At the ML-hybrid DFT (HSE06) level, SrNiZrO4 in Pnma shows a birefringence of 0.05.
At the ML-DFT (r2SCAN) level, Ca2Mg2As2O in I4/mmm (at 300 K) shows a 100 × κC/(κP + κC) of 3.
At the ML-DFT (r2SCAN) level, KH2PO3S in Cm, No. 8 shows a maximum longitudinal piezoelectric voltage coefficient g33* of 211 mV m/N.
According to ML-DFT (r2SCAN), YAu3Si2 in Pmc21 has a g(EF) of 0.23 per eV per atom.
At the ML-r2SCAN shifted to the HSE06 gap + SOC level, K8TlInPbI2Br12 in P-31c, No. 163 shows an ordinary refractive index at 589 nm of 1.9.
At the ML-r2SCAN + SOC level, K2Pd4Se5S7 in P21, No. 4 shows a spin-splitting coefficient αCB of 0.100 eV Å.
According to ML-r2SCAN shifted to the HSE06 gap, InCSbS6 in P-31c, No. 163 has a long-wavelength refractive index of 2.7.
At the ML-DFT (r2SCAN) level, Ba7Al(BO3)6 in R-3 shows an average speed of sound of 2.8 km s⁻¹.